ML estimates for real and hypothetical materials.

ML-r2SCAN+rVV10 gives Sr2CaN2 (#139) a compression modulus of 58 GPa. ML-r2SCAN meta-GGA predicts that TiPdRe2 (#225) has a compression modulus of 277 GPa. ML-r2SCAN meta-GGA gives amorphous Fe70Si8B22 (remark: a learned potential made the glass) a ΔEf of -0.03 eV atom⁻¹. ML-r2SCAN+rVV10 gives LiLaI4 (#10) an estimated E_gap of 2.56 eV. ML-r2SCAN meta-GGA predicts that the (001) surface of Zn3Si (#123) has an electron work function of 4.37 eV. ML-r2SCAN+rVV10 gives α-W (110) deposited on hexagonal Re (0001) (remark: this method failed a lab check) an ideal work of separation (W_sep) of 6.35 J m⁻². ML-r2SCAN+rVV10 with HSE06 band edges predicts that Pnma PbCl2(101) on C2/c Ba2ZnO3(001) has a band offset VBM(PbCl2) − VBM(Ba2ZnO3) of -0.70 eV. ML-r2SCAN+rVV10 predicts that KCaBiBr6 (#163) has a hole effective mass mp* of 10.4 m_0. ML-r2SCAN+U predicts that RbFeSiO4 (#4) has a formation energy from the elements of -2.43 eV atom⁻¹. ML-HSE06+SOC gives Zn0.5Mg0.5S/In0.8125Al0.1875P on GaAs(110) (remark: this method failed a lab check) a band offset CBM(In0.8125Al0.1875P) − CBM(Zn0.5Mg0.5S) of -0.23 eV. ML-r2SCAN+rVV10 with HSE06 band edges gives Ho substituting for Ca in Ca2BiF (#14) (remark: further charges may be stable; 4f levels left out) a charge-state transition level (+1/0) referenced to the VBM of 1.46 eV. ML-HSE06 hybrid DFT predicts that Te substituting for As in CaCuAs (#194) (remark: further charges may be stable) has a charge-state transition level (+1/0) referenced to the VBM of 0.43 eV.